Estimated by a model fitted to DFT

{"compound": "polar orthorhombic HfO2", "system": "Ta_Hf-Co_i complex", "method": "surrogate HSE06", "remark": "shallow levels aren't counted", "thermodynamic charge transition level (+1/0) from the valence band [eV]": 4.43}
{"compound": "4H-SiC", "system": "nearest-neighbor pair of a C vacancy and Sn replacing a Si atom", "method": "ML-HSE06", "neutral-state association energy [eV]": 1.66}
{"compound": "α-quartz SiO2", "system": "Si interstitial and the Cu interstitial on neighbouring sites", "method": "ML-predicted HSE06", "fixed-charge binding energy (q = -2) [eV]": 0.5}
{"compound": "wurtzite ZnO", "space_group": "P63mc", "system": "Ag_Zn-Nb_Zn complex", "method": "estimated HSE06", "E_B (neutral) [eV]": 2.06}
{"compound": "monoclinic ZrO2", "system": "scandium on the zirconium site next to interstitial nitrogen", "method": "estimated HSE06", "binding energy (positive if they attract) (Fermi level at mid-gap) [eV]": 0.43}
{"compound": "CaF2", "space_group": "Fm-3m", "system": "Sc_Ca + V_Ca complex in the -1 charge state, fluorite-type", "method": "ML-predicted HSE06", "rate-limiting migration barrier [eV]": 2.38}
{"compound": "zinc-blende InP", "system": "C substituting P and migrating via a P vacancy in the -2 charge state", "method": "ML-r2SCAN", "migration barrier [eV]": 2.02}
{"compound": "Al2O3", "space_group": "C2/m", "system": "W migration by the interstitial mechanism, θ-phase, charge +6", "method": "surrogate r2SCAN", "migration energy [eV]": 2.36}